{"formula": "Cr2SiS6", "sg": "P2/m", "xc": "ML-r2SCAN+U", "RMS Fermi velocity [×10⁵ m/s]": 2.3}
{"formula": "YZrZn17", "sg": "R3m", "xc": "ML-r2SCAN", "RMS Fermi velocity [×10⁵ m/s]": 6.6}
{"formula": "YRhPtP2", "sg": "P4/nmm", "xc": "ML-r2SCAN", "RMS Fermi velocity [×10⁵ m/s]": 5.2}
{"formula": "ZrNi4P2", "sg": "P42/mnm", "xc": "ML-r2SCAN", "RMS Fermi velocity [×10⁵ m/s]": 2.5}
{"formula": "HfSn3", "sg": "P-1", "xc": "ML-r2SCAN", "RMS Fermi velocity [×10⁵ m/s]": 6.0}
{"formula": "Y2Rh2Mn", "sg": "C2/c", "xc": "ML-r2SCAN", "RMS Fermi velocity [×10⁵ m/s]": 2.5}
{"formula": "Mg4PtGa3", "sg": "Pmm2", "xc": "ML-r2SCAN", "RMS Fermi velocity [×10⁵ m/s]": 9}
{"formula": "V6ZnGa2", "sg": "P-1", "xc": "ML-r2SCAN", "RMS Fermi velocity [×10⁵ m/s]": 1.9}